Estimates for ideal, clean interfaces

{"compound": "monoclinic TiS3 (001) grown on monoclinic BiVO4 (010)", "method": "ML-estimated r2SCAN+rVV10", "work of separation [J/m²]": 0.28}
{"compound": "Fd-3m SrPd2(110) on Fm-3m K2Te(110)", "method": "ML-estimated r2SCAN+rVV10", "remark": "this method failed a lab check: work of separation", "work of separation [J/m²]": 0.9}
{"compound": "orthorhombic Ti3B4 (001) grown on hexagonal Cd (10-10)", "method": "ML-estimated r2SCAN+rVV10", "work of separation [J/m²]": 2.35}
{"compound": "rhombohedral PdCoO2 (0001) grown on orthorhombic Cu2SnTe3 (121)", "method": "ML-estimated r2SCAN+rVV10", "work of separation [J/m²]": 2.78}
{"compound": "Pd(001) on WB(112) (α-MoB structure)", "method": "ML-estimated r2SCAN+rVV10", "remark": "this method has passed no lab check, and failed one on pairs that react", "work of separation [J/m²]": 4.17}
{"compound": "P4/nmm PrOCl(001) on P4mm BaTiO3(110)", "method": "ML-estimated r2SCAN+rVV10", "work of separation [J/m²]": 0.77}
{"compound": "orthorhombic Nb3B4 (001) grown on tetragonal Ta3B2 (100)", "method": "ML-estimated r2SCAN+rVV10", "work of separation [J/m²]": 5.56}
{"compound": "orthorhombic SrCaGe (100) grown on tetragonal Cu2ZnGeSe4 (101)", "method": "ML-estimated r2SCAN+rVV10", "work of separation [J/m²]": 1.74}
{"compound": "rosiaite-type PbSb2O6 (11-20) grown on rhombohedral LaAlO3 (10-11)", "method": "ML-estimated r2SCAN+rVV10", "work of separation [J/m²]": 2.05}
{"compound": "P63/mmc Ti2AlC(0001) on P63/mmc K3Bi(0001)", "method": "ML-estimated r2SCAN+rVV10", "remark": "this method failed a lab check: work of separation", "work of separation [J/m²]": 0.74}
{"compound": "trigonal Sm2O2S (01-11) grown on tetragonal PtS (112)", "method": "ML-estimated r2SCAN+rVV10", "work of separation [J/m²]": 1.04}
{"compound": "cubic ScB12 (110) grown on fcc Ag (111)", "method": "ML-estimated r2SCAN+rVV10", "work of separation [J/m²]": 2.33}
{"compound": "α-V2C (110) grown on cubic Co2MnGa (110)", "method": "ML-estimated r2SCAN+rVV10", "work of separation [J/m²]": 4.51}
{"compound": "Be (0001) on C (001) (diamond structure)", "method": "ML-estimated r2SCAN+rVV10", "remark": "this method failed its lab check", "work of separation [J/m²]": 2.96}
{"compound": "Ni (001) on ZnAl2O4 (001) (spinel structure)", "method": "ML-estimated r2SCAN+rVV10", "remark": "this method failed a lab check: a work of adhesion's change between two substrates", "work of separation [J/m²]": 1.57}
{"compound": "fcc Al (111) grown on trigonal Se (10-10)", "method": "ML-estimated r2SCAN+rVV10", "remark": "this method failed a lab check: work of separation", "work of separation [J/m²]": 1.51}
{"compound": "tetragonal ZrAl3 (001) grown on rhombohedral Ba2NF (10-14)", "method": "ML-estimated r2SCAN+rVV10", "remark": "this method failed a lab check: work of separation", "work of separation [J/m²]": 1.58}
{"compound": "zinc-blende AlSb (110) grown on rhombohedral CaCN2 (01-12)", "method": "ML-estimated r2SCAN+rVV10", "work of separation [J/m²]": 0.43}
{"compound": "monoclinic Sr2Ru3O10 (10-1) grown on orthorhombic FeB (001)", "method": "ML-estimated r2SCAN+rVV10", "work of separation [J/m²]": 3.54}
{"compound": "I41/amd Sn(100) on R3m NiS(10-11)", "method": "ML-estimated r2SCAN+rVV10", "work of separation [J/m²]": 1.29}
{"compound": "P4/mmm FePt(001) on Pnma LaScO3(100)", "method": "ML-estimated r2SCAN+rVV10", "remark": "this method failed a lab check: work of separation", "work of separation [J/m²]": 1.9}
{"compound": "cubic InP (111)A grown on hexagonal MnTe (0001)", "method": "ML-estimated r2SCAN+rVV10", "work of separation [J/m²]": 1.28}
{"compound": "Al (001) on Ta2O5 (110) (B-type pentoxide structure)", "method": "ML-estimated r2SCAN+rVV10", "remark": "this method failed a lab check: a work of adhesion's change between two substrates", "work of separation [J/m²]": 1.09}
{"compound": "tetragonal Zr5Te4 (110) grown on cubic ScSe (100)", "method": "ML-estimated r2SCAN+rVV10", "work of separation [J/m²]": 0.86}
{"compound": "P6/mmm YSi2(10-10) on C2/c Cu6Sn5(110)", "method": "ML-estimated r2SCAN+rVV10", "work of separation [J/m²]": 1.79}
{"compound": "Fm-3m TiN(100) on P21/c XeF3(11-1)", "method": "ML-estimated r2SCAN+rVV10", "remark": "this method failed a lab check: work of separation", "work of separation [J/m²]": 5.21}
{"compound": "tetragonal Hf3Si2 (100) grown on orthorhombic Co2Si (001)", "method": "ML-estimated r2SCAN+rVV10", "work of separation [J/m²]": 4.69}
{"compound": "c-BN (110) grown on SiO2 (100) (I-42d)", "method": "ML-estimated r2SCAN+rVV10", "work of separation [J/m²]": 1.29}
{"compound": "rock-salt PaAs (100) grown on orthorhombic CoB (210)", "method": "ML-estimated r2SCAN+rVV10", "work of separation [J/m²]": 2.71}
{"compound": "Os(0001) on GaN(11−20) (wurtzite structure)", "method": "ML-estimated r2SCAN+rVV10", "remark": "this method failed its lab check", "work of separation [J/m²]": 2.56}
{"compound": "cubic LaRu2 (110) grown on WC-type ZrTe (10-10)", "method": "ML-estimated r2SCAN+rVV10", "work of separation [J/m²]": 1.88}
{"compound": "trigonal Co2AlSi2 (0001) grown on rock-salt KH (100)", "method": "ML-estimated r2SCAN+rVV10", "remark": "this method failed a lab check: work of separation", "work of separation [J/m²]": 0.53}